Machine-learning estimates, not calculations

crystal	method	remark	work of separation [J/m2]
cubic MgAu(110)/cubic LaMg3(110) interface	estimated r2SCAN+rVV10	-	1.91
hexagonal NbAu2(10-10)/cubic YbHg(110) interface	estimated r2SCAN+rVV10	-	2.65
P63/mmc BN(0001) on Fm-3m Na2Se(110)	estimated r2SCAN+rVV10	-	0.24
Au(001)/MgTiO3(0001) interface	estimated r2SCAN+rVV10	this method failed a lab check: a work of adhesion's change between two substrates	0.83
orthorhombic W2C(101)/tetragonal YPO4(100) interface	estimated r2SCAN+rVV10	this method failed a lab check: work of separation	1.53
cubic CsCl(110)/orthorhombic FeAs2(010) interface	estimated r2SCAN+rVV10	-	0.23
tetragonal In(110)/orthorhombic P(010) interface	estimated r2SCAN+rVV10	this method failed a lab check: work of separation	0.47
orthorhombic PtGe(001)/cubic TiC(100) interface	estimated r2SCAN+rVV10	-	2.25
Os(0001) on SnO2(110) (rutile structure)	estimated r2SCAN+rVV10	this method failed a lab check: a work of adhesion's change between two substrates	2.03
Ca(111)/V-ended V2AlC(0001) interface	estimated r2SCAN+rVV10	this method has passed no lab check, and failed one on pairs that react	2.29
hexagonal Ru(0001)/cubic ZnTe(110) interface	estimated r2SCAN+rVV10	this method failed a lab check: work of separation	1.93
hexagonal Ti3Al(10-10)/orthorhombic RuB2(001) interface	estimated r2SCAN+rVV10	-	6.19
P2/c ZnWO4(010) on R-3c AlF3(01-12)	estimated r2SCAN+rVV10	-	0.88
orthorhombic K2Se3(110)/orthorhombic Ba2ZnAs2(110) interface	estimated r2SCAN+rVV10	-	0.86
cubic Pt(110)/tetragonal Ta2B(211) interface	estimated r2SCAN+rVV10	-	5.72
hexagonal TaS2(0001)/tetragonal Cu2ZnGeTe4(001) interface	estimated r2SCAN+rVV10	this method failed a lab check: work of separation	0.42